Machine-learning estimates, not calculations

ML-estimated r2SCAN+rVV10 gives LiOH(001) (P4/nmm) on PrOCl(001) (P4/nmm) a work of separation of 0.2 J/m².